Surrogate-model predictions

Mo3Si(110) on a LaBi(100) substrate
functional: surrogate r²SCAN+rVV10
work of separation: 2.1 J m-2

Co2FeAl(110) on a LaRh(010) substrate
functional: surrogate r²SCAN+rVV10
work of separation: 2.6 J m-2

LaYO3(001) on a PbBi2S4(001) substrate
functional: surrogate r²SCAN+rVV10
work of separation: 0.8 J m-2

P6/mmm NbAu2(10-11) on P63/mmc Ta2GaC(0001)
functional: surrogate r²SCAN+rVV10
work of separation: 4.7 J m-2

ZnO(10-10) on a BiGaO3(010) substrate
functional: surrogate r²SCAN+rVV10
work of separation: 0.7 J m-2

Ag(110) on an InGaSb2(112) [zincblende (110)] substrate
functional: surrogate r²SCAN+rVV10
remark: this method failed a lab check: work of separation
work of separation: 1.1 J m-2

TiTc(100) on a Ca2Sn(001) substrate
functional: surrogate r²SCAN+rVV10
remark: this method failed a lab check: work of separation
work of separation: 2.4 J m-2

P4/mmm CoPt(001) on Fm-3m NiSi2(111)
functional: surrogate r²SCAN+rVV10
work of separation: 3.9 J m-2

I41/amd Sn(100) on Fm-3m InTe(110)
functional: surrogate r²SCAN+rVV10
work of separation: 0.7 J m-2

Hf(0001) on a trigonal SiO2(01-11) substrate
functional: surrogate r²SCAN+rVV10
remark: this method failed a lab check: work of separation
work of separation: 2.7 J m-2

R-3m RbTbS2(10-14) on Fm-3m SnTe(110)
functional: surrogate r²SCAN+rVV10
work of separation: 0.4 J m-2

Y2C(0001) on a Sc2C(0001) substrate
functional: surrogate r²SCAN+rVV10
work of separation: 2 J m-2